{"formula": "amorphous Ge87Y13 oxide", "xc": "ML-r2SCAN", "remark": "a learned potential made the glass", "estimated gap with tail states [eV]": 3.65}